Estimates for ideal, clean interfaces

With surrogate r2SCAN+rVV10, we obtain for kesterite Cu2ZnSnS4(100) with a monoclinic CoGe(110) overlayer (remark: this method failed a lab check: work of separation) an interfacial work of separation of 1.82 J/m^2.

With surrogate r2SCAN+rVV10, we obtain for hexagonal Y5Ge3(10-10) with a monoclinic CuAl(11-2) overlayer an interfacial work of separation of 2.84 J/m^2.

With surrogate r2SCAN+rVV10, we obtain for tetragonal CoPt(100) with a fcc Al(111) overlayer an interfacial work of separation of 4.41 J/m^2.

With surrogate r2SCAN+rVV10, we obtain for orthorhombic K2PtS2(011) with an orthorhombic Pt3Ge2(001) overlayer (remark: this method failed a lab check: work of separation) an interfacial work of separation of 0.62 J/m^2.

Calculations on B2 TbMg(110) with a cubic ZrB12(100) overlayer with surrogate r2SCAN+rVV10 yield an interfacial work of separation of 3.19 J/m^2.

Calculations on η′-Cu6Sn5(001) with a hexagonal Re(0001) overlayer with surrogate r2SCAN+rVV10 yield an interfacial work of separation of 3.03 J/m^2.

With surrogate r2SCAN+rVV10, we obtain for Pb(111) on a BaO-terminated BaZrO3(001) substrate (remark: this method failed a lab check: a work of adhesion's change between two substrates) an interfacial work of separation of 0.56 J/m^2.

With surrogate r2SCAN+rVV10, we obtain for Rh(001) on an AlF3(01−12) substrate (remark: this method failed a lab check: a work of adhesion's change between two substrates) an interfacial work of separation of 0.45 J/m^2.

Calculations on rhombohedral TlErS2(0001) with a cubic YP(100) overlayer with surrogate r2SCAN+rVV10 (remark: this method failed a lab check: work of separation) yield an interfacial work of separation of 0.32 J/m^2.

With surrogate r2SCAN+rVV10, we obtain for Fm-3m PtSn2(111) on P63/m Si3N4(0001) (remark: this method failed a lab check: work of separation) an interfacial work of separation of 1.94 J/m^2.

Calculations on orthorhombic Bi2GeO5(110) with a cubic KTaO3(110) overlayer with surrogate r2SCAN+rVV10 yield an interfacial work of separation of 1.14 J/m^2.

Calculations on R-3m PdCoO2(0001) on P3121 GaPO4(10-10) with surrogate r2SCAN+rVV10 (remark: this method failed a lab check: work of separation) yield an interfacial work of separation of 1.48 J/m^2.

With surrogate r2SCAN+rVV10, we obtain for cuprite Cu2O(110) with a fcc Cu(110) overlayer (remark: this method failed a lab check: work of separation) an interfacial work of separation of 2.66 J/m^2.

With surrogate r2SCAN+rVV10, we obtain for tetragonal Mo3B2(100) with a hexagonal Mg(10-10) overlayer an interfacial work of separation of 2.74 J/m^2.

Calculations on monoclinic LaNbO4(010) with a tetragonal Nb5Ge3(101) overlayer with surrogate r2SCAN+rVV10 (remark: this method failed a lab check: work of separation) yield an interfacial work of separation of 1.68 J/m^2.

With surrogate r2SCAN+rVV10, we obtain for Pm-3m TbHg(100) on I-4 ZnGa2S4(100) (remark: this method failed a lab check: work of separation) an interfacial work of separation of 2.83 J/m^2.